Approximate values from a learned model for real and hypothetical materials (not calculations)

monoclinic AgMgAlTe3 (Cm, monoclinic), T = 300 K by ML-r²SCAN+rVV10 -> volumetric specific heat at constant volume 1.3 MJ/(m³ K)